At the ML-r²SCAN+rVV10 with HSE06 band edges level, a molybdenum vacancy (VMo) in Mo2S3Se (P3m1) (remark: further charges may be stable) shows a transition level above valence band (0/-1) of 0.51 eV. According to ML-r²SCAN with HSE06 band edges, tantalum at the tungsten position (TaW) in O3W (P-1) (remark: further charges may be stable) has a transition level above valence band (0/-1) of 0.86 eV. According to ML-r²SCAN with HSE06 band edges, a magnesium-on-scandium antisite (MgSc) in Mg3N4Sc2 (P6_3/mmc) (remark: further charges may be stable) has a transition level above valence band (0/-1) of 0.19 eV. At the ML-HSE06 level, magnesium at the gallium position (MgGa) in Cu2GaInS2Se2 (C2) (remark: further charges may be stable) shows a transition level above valence band (0/-1) of 0.06 eV. According to ML-DD-RSH-CAM, Mg on Y's site in YAl7N8 (Cm) (remark: further charges may be stable) has a transition level above valence band (0/-1) of 1.41 eV. According to ML-HSE06, an oxygen vacancy (VO) in Ga2O3 (Fdd2) (remark: further charges may be stable) has a transition level above valence band (0/-1) of 4.38 eV. At the ML-HSE06 level, a native antimony interstitial (Sb_i) in Al8As7Sb (F-43m) (remark: further charges may be stable) shows a transition level above valence band (0/-1) of 1.19 eV. According to ML-r²SCAN with HSE06 band edges, vanadium at the hafnium position in HfO2 (Pnma) (remark: further charges may be stable) has a transition level above valence band (0/-1) of 2.19 eV. At the ML-HSE06 level, Te vacancy in K12Tm2Fe3Te13 (C2) (remark: further charges may be stable; 4f levels left out) shows a transition level above valence band (0/-1) of 1.69 eV. At the ML-r²SCAN+rVV10 with HSE06 band edges level, nitrogen at the selenium position (NSe) in B2Na2Se7 (C2/c) (remark: further charges may be stable) shows a transition level above valence band (0/-1) of 0.93 eV. At the ML-HSE06 level, copper at the oxygen position (CuO) in tetragonal CaO4W (remark: further charges may be stable) shows a transition level above valence band (0/-1) of 4.43 eV. According to ML-HSE06, molybdenum at the hafnium position (MoHf) in HfO8W2 (P2_13) (remark: further charges may be stable) has a transition level above valence band (0/-1) of 3.85 eV. At the ML-HSE06 level, interstitial Si in Zn2SiS4 (Pnma) (remark: further charges may be stable) shows a transition level above valence band (0/-1) of 2.73 eV. At the ML-DD-RSH-CAM level, carbon at the arsenic position (CAs) in As3Ir (Im-3) (remark: further charges may be stable) shows a transition level above valence band (0/-1) of 0.00 eV. At the ML-DD-RSH-CAM level, a hydrogen interstitial defect (H_i) in C4N4PdRb2 (Imma) (remark: further charges may be stable) shows a transition level above valence band (0/-1) of 5.04 eV. At the ML-HSE06 level, fluorine at the oxygen position (FO) in GaLiO8Te2 (P2/c) (remark: further charges may be stable) shows a transition level above valence band (0/-1) of 2.82 eV. According to ML-DD-RSH-CAM, Li on Hg's site in HgCd3Te4 (P-43m) (remark: further charges may be stable) has a transition level above valence band (0/-1) of 0.03 eV. According to ML-DD-RSH-CAM, Ba vacancy in Ba8AgBi5 (I-4) (remark: further charges may be stable) has a transition level above valence band (0/-1) of 0.06 eV. According to ML-r²SCAN with HSE06 band edges, Mg on Y's site in ZnY2O4 (C2/m) (remark: further charges may be stable) has a transition level above valence band (0/-1) of 1.11 eV. According to ML-HSE06, carbon at the antimony position (CSb) in InLiMg2Sb4 (Pc) (remark: further charges may be stable) has a transition level above valence band (0/-1) of 0.02 eV. At the ML-HSE06 level, thorium at the zinc position (ThZn) in CuGaSe3Zn (Cm) (remark: further charges may be stable) shows a transition level above valence band (0/-1) of 1.49 eV. At the ML-r²SCAN with HSE06 band edges level, a native oxygen interstitial (O_i) in GaNaO2 (R-3m) (remark: further charges may be stable) shows a transition level above valence band (0/-1) of 3.74 eV. According to ML-HSE06, magnesium at the terbium position (MgTb) in Ag2ErSe4Tb (Cmm2) (remark: further charges may be stable; 4f levels left out) has a transition level above valence band (0/-1) of 0.01 eV. At the ML-r²SCAN with HSE06 band edges level, a cadmium-on-silicon antisite (CdSi) in CdP2Si (I-42d) (remark: further charges may be stable) shows a transition level above valence band (0/-1) of 0.32 eV.